Estimates, from a fitted model

Columns: ML-estimated melting point T_m [K]; ML-estimated volume per atom [Å³ per atom]; ML-estimated highest zone-center phonon frequency [cm⁻¹]; ML-estimated rigidity modulus [gigapascals]
Sc4Li6Se9, 1501 20.2 348 30.9
Cu2N0.13O0.87, 1421 13.15 702 10.6
GdCs3Cl6, 1044 37.8 245 7.5
LuBr3 (lutetium bromide), 1227 33.2 209 9.2
Ga22La5, 1139 20.5 237 38.5
Cu0.93Pd0.07, 1272 11.97 259 49.6
RbSbO3, 1679 16.20 715 34.7
Cr3.12Pt0.88, 1924 12.95 279 88
RhAl3S3, 1503 17.74 467 51
Zr0.92Hf0.08, 1904 23.2 171 37.9
GeCl2 (germanium dichloride), 415 26.0 310 9.1
Y0.3Al0.7N, 2163 11.92 808 88
Ni3P2, 1380 11.66 430 63
TiF (Cmcm), 1463 12.55 384 43.3
YCs3Br6, 1066 42.3 185 6.2
CsP, 909 35.5 431 7.5